ML estimates for possibly hypothetical materials (not calculations)

- triclinic Zn12FeH26C18 [P-1]: ML-r2SCAN+rVV10 shifted to the HSE06 gap long-wavelength index of refraction 1.98
- monoclinic SiInCl6 [C2]: ML-r2SCAN+rVV10 shifted to the HSE06 gap long-wavelength index of refraction 1.84
- monoclinic Ti2Te7O17Cl2 [P2/c]: ML-r2SCAN shifted to the HSE06 gap long-wavelength index of refraction 2.13
- monoclinic N19H16ClRh [C2]: ML-r2SCAN+rVV10 shifted to the HSE06 gap long-wavelength index of refraction 1.81
- monoclinic Cu2CdTe3O8Br2 [P2_1/c]: ML-r2SCAN+rVV10 shifted to the HSE06 gap long-wavelength index of refraction 2.05
- monoclinic Cu6SeS2O15 [C2/c]: ML-r2SCAN shifted to the HSE06 gap long-wavelength index of refraction 1.98
- monoclinic Pb3As2O8 [C2]: ML-r2SCAN shifted to the HSE06 gap long-wavelength index of refraction 2.06
- rhombohedral ZrCaN2 [R-3m]: ML-r2SCAN shifted to the HSE06 gap long-wavelength index of refraction 2.79
- monoclinic CsInSiO4 [C2/m]: ML-r2SCAN shifted to the HSE06 gap long-wavelength index of refraction 1.67
- rhombohedral TiHSBr [R3m]: ML-r2SCAN+rVV10 shifted to the HSE06 gap long-wavelength index of refraction 2.88
- Cu3WN4 [Pmn21]: ML-r2SCAN shifted to the HSE06 gap long-wavelength index of refraction 3.28
- tetragonal Cs2KNiF6 [I4/mmm]: ML-r2SCAN+U shifted to the HSE06 gap long-wavelength index of refraction 1.554
- tetragonal HgAl2Te4 [I-4]: ML-r2SCAN+rVV10 shifted to the HSE06 gap long-wavelength index of refraction 2.87
- RhBaVO4 [Imma]: ML-r2SCAN+U shifted to the HSE06 gap long-wavelength index of refraction 2.40
- monoclinic YLu3Se4I4 [Pc]: ML-r2SCAN+rVV10 shifted to the HSE06 gap long-wavelength index of refraction 2.28
- Cs5Bi2RuAu4 [Cmmm]: ML-r2SCAN shifted to the HSE06 gap long-wavelength index of refraction 2.89
- monoclinic Rb2KRuF6 [C2/m]: ML-r2SCAN shifted to the HSE06 gap long-wavelength index of refraction 1.497
- monoclinic Rb2MnBr4 [P2_1/m]: ML-r2SCAN+U+rVV10 shifted to the HSE06 gap long-wavelength index of refraction 1.70
- FrFeF4 [Pmma]: ML-r2SCAN+U shifted to the HSE06 gap long-wavelength index of refraction 1.575
- rhombohedral Zn2FeTi3(VO4)6 [R3]: ML-r2SCAN+U shifted to the HSE06 gap long-wavelength index of refraction 2.23
- monoclinic K2LaPuTe4 [P2/m]: ML-r2SCAN+rVV10 shifted to the HSE06 gap long-wavelength index of refraction 2.40
- triclinic Sb2Au5F21 [P-1]: ML-r2SCAN shifted to the HSE06 gap long-wavelength index of refraction 1.81
- monoclinic BaLaHgO2I2 [Cm]: ML-r2SCAN+rVV10 shifted to the HSE06 gap long-wavelength index of refraction 2.18
- Ba3NiSb2O9 [P63mc]: ML-r2SCAN+U shifted to the HSE06 gap long-wavelength index of refraction 1.97